Machine-learning estimates, not calculations

Crystal & Case & Functional & Remark & Result \\
\hline
tetragonal strontium titanium trioxide & B-C pair (BTi–CSr) & surrogate HSE06 & - & binding energy of the complex (neutral pair from neutral constituents, energy released on pairing) 2.1 eV \\
low quartz (silicon(IV) oxide) & Be-Hf pair (BeSi–HfSi) & estimated HSE06 & shallow levels aren't counted & trap level Et − Ev (0/−1) 2.67 eV \\